Formula  Space group  Theory  Formation energy per atom [eV per atom]
TlMnCl₃·2H₂O  P1̄  ML-r2SCAN+U  -1.2